# Approximate values from a learned model for real and hypothetical materials (not calculations)

Calculations on LiCuB<sub>3</sub>N<sub>3</sub>I<sub>2</sub> (#3) with an ML model of an independent-particle absorption spectrum (r2SCAN+rVV10, shifted to HSE06's gap) yield a refractive index at 589 nm of 2.05.

With ML-r2SCAN+U, we obtain for Y<sub>10</sub>Cu<sub>3</sub>Ni<sub>2</sub>O<sub>20</sub> (#149) a largest atomic moment of 1.64 μB.

With ML-r2SCAN, we obtain for ThP<sub>2</sub>O<sub>7</sub> (#111) a highest longitudinal phonon frequency at gamma of 1262 cm-1.

Calculations on Mg5Ni2 (C2/c) with ML-r2SCAN yield a resistivity times mean free path of 15.2 ×10⁻¹⁶ Ω m².